Calculated results with some random noise added

[approximate HSE06] cubic yttria (#206), Hf–N defect pair (Hf_Y–N_O): E_bind (Hf_Y¹⁺ + N_O⁰ ⇌ (Hf_Y-N_O)¹⁺, energy cost of separating the pair) = 0.09 eV
[approximate HSE06] quartz (silica) (#154), Mg–K defect pair (Mg_Si–K_i): E_bind (Fermi energy at mid-gap, energy cost of separating the pair) = 2.61 eV
[approximate HSE06] 4H-silicon carbide, Ge–O defect pair (Ge_Si–O_i): E_bind (Ge_Si⁰ + O_i⁰ ⇌ (Ge_Si-O_i)⁰, energy cost of separating the pair) = -0.51 eV
[approximate HSE06] beta-Si3N4 (P63/m), Ge on Si's site next to Si on N's site (remark: some electrons of Ge_Si–Si_N(-3) may be the host's own; Ge_Si–Si_N can rearrange into a lower defect): E_bind (Ge_Si²⁻ + Si_N¹⁻ ⇌ (Ge_Si-Si_N)³⁻, energy cost of separating the pair) = 1.26 eV
[approximate HSE06] m-zirconium dioxide, Cl–Sr defect pair (Cl_O–Sr_Zr): E_bind (Cl_O¹⁺ + Sr_Zr²⁻ ⇌ (Cl_O-Sr_Zr)¹⁻, energy cost of separating the pair) = 1.19 eV
[approximate HSE06] CuAu-type In0.5Ga0.5As, Be–H defect pair (Be_Ga–H_i), ordered alloy: E_bind (Fermi energy at the conduction band edge, energy cost of separating the pair) = 0.8 eV
[approximate HSE06] bixbyite indium(III) oxide, Ga–Zn defect pair (Ga_In–Zn_In): E_bind (neutral defects, energy cost of separating the pair) = 0.49 eV
[approximate HSE06] rutile TiO2 (P42/mnm), Al on Ti's site next to a vacancy of O (remark: sensitive to the host's soft mode): E_bind (Fermi energy at mid-gap, energy cost of separating the pair) = 0.28 eV
[approximate HSE06] β-gallium(III) oxide, Si–O defect pair (Si_Ga–O_i): E_bind (neutral defects, energy cost of separating the pair) = 1.61 eV
[approximate HSE06] wurtzite AlN (P63mc), Y on Al's site next to interstitial H: E_bind (Fermi energy at mid-gap, energy cost of separating the pair) = 0.63 eV
[approximate HSE06] silicon (Si), C–N defect pair (C_i–N_i): E_bind (C_i⁰ + N_i¹⁻ ⇌ (C_i-N_i)¹⁻, energy cost of separating the pair) = 3.38 eV
[approximate HSE06] hexagonal La2O3 (P-3m1), N on O's site next to Si on La's site (remark: N_O–Si_La(+6) may not be converged; the host may rearrange around N_O(+5); N_O(+5) may not be converged): E_bind (N_O⁵⁺ + Si_La¹⁺ ⇌ (N_O-Si_La)⁶⁺, energy cost of separating the pair) = 1.31 eV
[approximate HSE06] monoclinic HfO2 (P21/c), Si on Hf's site next to Ti on Hf's site: E_bind (Si_Hf¹⁺ + Ti_Hf⁰ ⇌ (Si_Hf-Ti_Hf)¹⁺, energy cost of separating the pair) = 0.36 eV
[approximate HSE06] germanium (Ge), Si–F defect pair (Si_Ge–F_i): E_bind (neutral defects, energy cost of separating the pair) = 0.49 eV
[approximate HSE06] aluminum arsenide (AlAs), Be–vacancy defect pair (Be_Al–Vac_Al) (remark: the host may rearrange around Be_Al–v_Al(0); Be_Al–v_Al can rearrange into a lower defect; v_Al can rearrange into a lower defect): E_bind (neutral defects, energy cost of separating the pair) = 1.14 eV
[approximate HSE06] ordered Hf0.5Zr0.5O2 (#7), La–H defect pair (La_Zr–H_i), ordered alloy: E_bind (La_Zr¹⁻ + H_i¹⁻ ⇌ (La_Zr-H_i)²⁻, energy cost of separating the pair) = 0.1 eV